Calculated results with some random noise added

Y2O3 (space group Ia-3), substitutional F on the O sublattice diffusing with a O vacancy with charge +1, bixbyite
functional: approximate r2SCAN
migration barrier (in all three dimensions): 1.6 eV

4H-SiC, complex of Ge replacing a Si atom and interstitial F
functional: approximate HSE06
binding energy of the +1 complex: 0.1 eV

rhombohedral LaAlO3, Mg on Al's site next to a vacancy of Al
functional: approximate HSE06
remark: the host may rearrange around Mg_Al–v_Al(+2); the host may rearrange around v_Al(+2); a lower state of v_Al(+2) may be missing
binding energy (positive if they attract) (Fermi level at the valence band's top): 0.43 eV

α-Al2O3, Hf_Al-N_O complex
functional: approximate HSE06
remark: Hf_Al–N_O(+4) may not be converged
+4/+2 level below the conduction band minimum: 7.93 eV

monoclinic ZrO2, La-on-Zr substitution with La at a site normally held by Zr as its nearest neighbour
functional: approximate HSE06
remark: the host may rearrange around La_Zr–La_Zr(+2); the host may rearrange around La_Zr–La_Zr(0)
+2/0 thermodynamic level below the CBM: 5.11 eV

HfZrO4 (space group Pc), complex of Ti substituting for Hf and a H atom at an interstitial site, an ordered alloy
functional: approximate HSE06
remark: the host may rearrange around Ti_Hf(+2)
binding energy at E_F = the host's own trapped hole's level: -0.4 eV

cubic In2O3, Mo on In's site next to N on O's site
functional: approximate HSE06
position of the +2/+1 level above the VBM: 2.86 eV

zinc-blende BAs, 0 state of Ta in interstitial configuration, unpaired electrons: 1
functional: approximate r2SCAN
migration barrier (in all three dimensions): 3.39 eV